Surrogate-model predictions

crystal & symmetry & system & theory & remark & transition level above valence band (+1/0) [eV] \\
\hline
alpha-Al2O3 & R-3c & nitrogen–lithium complex (N(i)–Li(Al)) & ML-estimated DFT-HSE06 & shallow levels aren't counted & 1.39 \\